Estimated by a model fitted to DFT

{"compound": "α-Al2O3", "space_group": "No. 167", "system": "complex formed by P replacing O and Cu at an interstitial site (P_O–Cu_i)", "method": "estimated DFT-HSE06", "remark": "shallow levels aren't counted", "transition level above valence band (+1/0) [eV]": 3.58}
{"compound": "BN", "space_group": "No. 216", "system": "complex formed by F replacing N and Cr at an interstitial site (F_N–Cr_i)", "method": "ML-DFT-HSE06", "remark": "shallow levels aren't counted", "transition level above valence band (+4/+3) [eV]": 0.88}
{"compound": "anatase TiO2", "system": "F interstitial migration, charge state +1", "method": "estimated DFT-r2SCAN", "migration barrier [eV]": 1.57}
{"compound": "HfZrO4", "space_group": "No. 7", "system": "complex formed by Ca replacing Hf and Zn replacing Hf (Ca_Hf–Zn_Hf), alloy with ordered site occupancy", "method": "surrogate DFT-HSE06", "remark": "shallow levels aren't counted", "transition level above valence band (-2/-4) [eV]": 1.82}
{"compound": "monoclinic ZrO2", "system": "complex formed by N replacing O and Cr at an interstitial site (N_O–Cr_i)", "method": "surrogate DFT-HSE06", "remark": "shallow levels aren't counted", "transition level below conduction band (+8/+7) [eV]": 4.77}
{"compound": "c-In2O3", "system": "complex formed by F replacing O and C at an interstitial site (F_O–C_i)", "method": "ML-DFT-HSE06", "binding energy (positive if they attract) (Fermi level at the conduction band's bottom) [eV]": 0.38}
{"compound": "zinc-blende SiGe", "space_group": "F-43m", "system": "Se on Ge's site next to Sn on Si's site, an ordered alloy", "method": "estimated DFT-HSE06", "binding energy (positive if they attract) (Se_Ge(0) + Sn_Si(0) → Se_Ge–Sn_Si(0)) [eV]": 0.42}
{"compound": "InGaZnO4", "space_group": "No. 10", "system": "complex formed by Hf replacing In and Sr replacing Ga (Hf_In–Sr_Ga), alloy with ordered site occupancy", "method": "ML-predicted DFT-HSE06", "binding energy (positive if they attract) (Hf_In(+1) + Sr_Ga(+1) → Hf_In–Sr_Ga(+2)) [eV]": 0.01}
{"compound": "argutite (GeO2)", "system": "complex formed by As replacing Ge and Cr at an interstitial site (As_Ge–Cr_i)", "method": "estimated DFT-HSE06", "remark": "shallow levels aren't counted", "transition level above valence band (+1/0) [eV]": 3.47}
{"compound": "zinc-blende InP", "space_group": "F-43m", "system": "F on P's site next to Mg on In's site", "method": "ML-estimated DFT-HSE06", "binding energy (positive if they attract) (Fermi level at the valence band's top) [eV]": 1.19}
{"compound": "4H-SiC", "system": "Ti interstitial migration, charge state 0", "method": "ML-DFT-r2SCAN", "migration barrier [eV]": 2.47}
{"compound": "zinc-blende GaAs", "system": "complex formed by an As vacancy and Li at an interstitial site (V_As–Li_i)", "method": "surrogate DFT-HSE06", "binding energy (positive if they attract) (v_As(-1) + Li_i(+1) + 2 e⁻ → v_As–Li_i(-2)) [eV]": 0.98}
{"compound": "wurtzite BeO", "space_group": "No. 186", "system": "complex formed by Li replacing Be and Zn replacing Be (Li_Be–Zn_Be)", "method": "ML-DFT-HSE06", "remark": "shallow levels aren't counted", "transition level above valence band (+1/0) [eV]": 0.5}
{"compound": "hafnon (HfSiO4)", "system": "complex formed by Ga replacing Hf and H at an interstitial site (Ga_Hf–H_i)", "method": "surrogate DFT-HSE06", "binding energy (positive if they attract) (between neutral defects) [eV]": 6.41}
{"compound": "zinc-blende ZnSe", "system": "complex formed by Si replacing Zn and Ti replacing Zn (Si_Zn–Ti_Zn)", "method": "surrogate DFT-HSE06", "binding energy (positive if they attract) (between neutral defects) [eV]": 0.27}
{"compound": "beta-Ga2O3", "space_group": "C2/m", "system": "Li on Ga's site next to Mo on Ga's site", "method": "surrogate DFT-HSE06", "remark": "shallow levels aren't counted", "transition level above valence band (+2/+1) [eV]": 0.79}
{"compound": "SnO2", "space_group": "P42/mnm", "system": "Fe migration by the interstitial mechanism, rutile, charge +3", "method": "ML-estimated DFT-r2SCAN", "migration barrier [eV]": 0.56}
{"compound": "monoclinic HfO2", "space_group": "P21/c", "system": "Be on Hf's site next to interstitial Li", "method": "ML-DFT-HSE06", "binding energy (positive if they attract) (between neutral defects) [eV]": 5.54}
{"compound": "Si2N2O", "space_group": "Cmc21", "system": "Be on Si's site next to O on N's site", "method": "ML-estimated DFT-HSE06", "binding energy (positive if they attract) (Fermi level at the conduction band's bottom) [eV]": -1.73}
{"compound": "Cu2O", "space_group": "Pn-3m", "system": "Ti on Cu's site next to Zr on Cu's site", "method": "ML-estimated DFT-HSE06", "binding energy (positive if they attract) (between neutral defects) [eV]": 0.77}
{"compound": "wurtzite AlN", "space_group": "No. 186", "system": "complex formed by Se replacing N and Li at an interstitial site (Se_N–Li_i)", "method": "ML-estimated DFT-HSE06", "remark": "shallow levels aren't counted", "transition level above valence band (+1/0) [eV]": 4.65}
{"compound": "zinc-blende GaP", "system": "complex formed by B replacing Ga and C replacing Ga (B_Ga–C_Ga)", "method": "ML-predicted DFT-HSE06", "binding energy (positive if they attract) (B_Ga(0) + C_Ga(-1) → B_Ga–C_Ga(-1)) [eV]": 0.14}
{"compound": "cubic GaSb", "system": "complex formed by Ag replacing Ga and Fe at an interstitial site (Ag_Ga–Fe_i)", "method": "ML-predicted DFT-HSE06", "binding energy (positive if they attract) (Ag_Ga(-2) + Fe_i(+1) → Ag_Ga–Fe_i(-1)) [eV]": 0.6}
{"compound": "α-Ge", "system": "complex formed by substitutional Cd and substitutional Zn (Cd_Ge–Zn_Ge)", "method": "ML-DFT-HSE06", "remark": "shallow levels aren't counted", "transition level above valence band (-2/-3) [eV]": 0.5}